# A fitted model's guesses for real and hypothetical materials

Crystal, Space group, Case, Method, Remark, Result
orthorhombic BaI2(101)/tetragonal CuGaSe2(101) interface, -, -, ML-r²SCAN+rVV10 with HSE06 band edges, -, barrier height for holes going from BaI2 to CuGaSe2 -1.38 eV
2L-GeTe, -, -, ML-r²SCAN+rVV10, this method failed a lab check, energy per unit area required to separate the layers 0.343 J/m2
silicon diselenide, Fdd2, boron replacing silicon (BSi), ML-r²SCAN+rVV10 with HSE06 band edges, further charges may be stable, (0/+) defect level above the top of the valence band 0.59 eV
SrHfTi3O9, P-6c2, Li on Sr's site, ML-DD-RSH-CAM, further charges may be stable, (-/0) defect level above the top of the valence band 1.92 eV
amorphous Co (mass density 3.220 g cm⁻³), -, -, ML-r²SCAN+rVV10, a learned potential made the glass, tensile modulus 310 GPa
amorphous Fe0.44Ga0.3Ni0.26, -, -, ML-DFT (r2SCAN), a learned potential made the glass, density 8.07 g/cc
crystalline Sc3Ti on amorphous HfO2, -, -, ML-DFT (r2SCAN), a learned potential made the glass; this method failed a lab check, "Φ_m,eff 3.44 eV"
SiSn3Ge2Se9, P3, (0001) surface, ML-DFT (r2SCAN), -, surface formation energy 0.06 J/m2
amorphous Sn0.28As0.72, -, -, ML-r²SCAN+rVV10, a learned potential made the glass, density 5.59 g/cc
monoclinic Ga2O3(100) contacted by hexagonal Mo2GaC(0001), -, -, ML-r²SCAN+rVV10 with HSE06 band edges, this method failed a lab check, n-SBH 0.09 eV
cubic BaS(100)/monoclinic HfZrO4(001) [ferroelectric hafnia (100)] interface, -, -, ML-r²SCAN+rVV10 with HSE06 band edges, -, barrier height for holes going from BaS to HfZrO4 2.03 eV
Rh(001) on GaPO4(01−12) (berlinite structure), -, -, ML-r²SCAN+rVV10 with HSE06 band edges, -, n-SBH 2.71 eV